compound  symmetry  case  theory  remark  result
BaGdBr5  C2/c  (111)-oriented surface  ML-r2SCAN  -  specific surface energy 0.2 J m⁻²
CsMgAs  P4/nmm  -  ML-r2SCAN  -  conduction-band effective mass 0.3 m_e
ZrZnGa6  Cmmm  -  ML-r2SCAN  -  shear elastic modulus 35 GPa
InSb2S4Cl  C2/m  Mn incorporated on the In sublattice (Mn_In)  ML-DD-RSH-CAM  further charges may be stable  (1-/0) defect level above the top of the valence band 0.6 eV
largely disordered Zn3Ir in contact with amorphous Al2O3, with 4.5 interfacial O atoms per nm²  -  -  ML-r2SCAN  a learned potential made the glass  unrelaxed interfacial separation energy per unit area 2.7 J m⁻²
non-crystalline Zr0.41Ni0.27P0.24Ba0.08  -  -  ML-r2SCAN  a learned potential made the glass  mass density 6.2 g/cm³
β-Bi0.75Al1.25O3/β-AlGa0.5In0.5O3 heterostructure (substrate: β-In0.5Ga1.5O3(001))  -  -  an ML model of a dielectric-dependent hybrid + SOC  this method failed a lab check  electron barrier from β-Al1.25Bi0.75O3 into β-AlIn0.5Ga0.5O3 0.4 eV
amorphous Zr74W26 oxide  -  -  ML-r²SCAN+rVV10  a learned potential made the glass  Young's modulus (Y) 100 GPa